Learned estimates of DFT results for real and hypothetical materials (not calculations):

When In1 Mn2 Sn3 Ti2(0001) (P63/mmc) is calculated with ML-r²SCAN, the E_surf is 0.9 J m⁻².

When Cu5 Lu1(100) (F-43m) is calculated with ML-r²SCAN, the E_surf is 1.6 J m⁻².

We ran ML-r²SCAN on Ag1 Al2 Li1 O4(01-11) (P-3m1) and found that its E_surf is 1.3 J m⁻².

When Au4 P10 Pb1(11-20) (R3m) is calculated with ML-r²SCAN, the E_surf is 0.6 J m⁻².